# A fitted model's guesses (not calculations)

[ML-r2SCAN and HSE06] triclinic Cd2CuAsPO8 (P1): birefringence magnitude = 0.10
[ML-HSE06] Tl3(SiO3)F (P63/m): birefringence magnitude = 0.04
[ML-HSE06] orthorhombic BaZn3Se4 (Immm): birefringence magnitude = 0.11
[ML-r2SCAN+U and HSE06] triclinic SrLaTiSnO6 (P1): birefringence magnitude = 0.04
[ML-r2SCAN and HSE06] orthorhombic potassium ozonide (Pbcm): birefringence magnitude = 0.19
[ML-r2SCAN] CsBaNp3In9AuF27 (P-1): birefringence magnitude = 0.21
[ML-r2SCAN, of the electrons alone, at long wavelengths] cubic Ba3CaSc2Ta2O12 (Pn-3m): birefringence magnitude = 0.00
[ML-r2SCAN+U and HSE06] orthorhombic Ru2S(BS3) (Pnma): birefringence magnitude = 0.44
[ML-r2SCAN] Tl3V7O19 (P63/m): birefringence magnitude = 0.20
[ML-PBEsol+U] monoclinic Ba2InV3O11 (P21/c): birefringence magnitude = 0.07
[ML-r2SCAN] Ba3Si4P6 (P21/m): birefringence magnitude = 0.18
[ML-HSE06] triclinic BeCd2(PO4)2 (P-1): birefringence magnitude = 0.04
[ML-r2SCAN and r2SCAN+rVV10] SrAl2Te2Se2 (Cccm): birefringence magnitude = 0.32
[ML-HSE06] tetragonal Ba3Sr9Al4O16F4 (P422): birefringence magnitude = 0.01
[ML-HSE06] cubic AgAlCr4S8 (F-43m): birefringence magnitude = 0.00
[ML-r2SCAN0, of the electrons alone, at long wavelengths] orthorhombic TlYHf2O6 (Imm2): birefringence magnitude = 0.05
[ML-HSE06] cubic C19H17NS (F-43m): birefringence magnitude = 0.04
[ML-HSE06] Mn3V3CrTe8O24 (P3): birefringence magnitude = 0.13
[ML-PBEsol+U] monoclinic platinum(IV) sulfate (C2/m): birefringence magnitude = 0.72
[ML-r2SCAN and r2SCAN+rVV10] In2Te2Se (I41md): birefringence magnitude = 0.07
[ML-r2SCAN] trigonal YAlTeO6 (P-31c): birefringence magnitude = 0.07
[ML-r2SCAN, of the electrons alone, at long wavelengths] orthorhombic Nd2CuSbTe5 (Pnma): birefringence magnitude = 0.37
[ML-r2SCAN, of the electrons alone, at long wavelengths] orthorhombic Zn2Si2SbP3 (P2221): birefringence magnitude = 0.07
[ML-r2SCAN and HSE06] orthorhombic Ca3Sn2O7 (Cmcm): birefringence magnitude = 0.02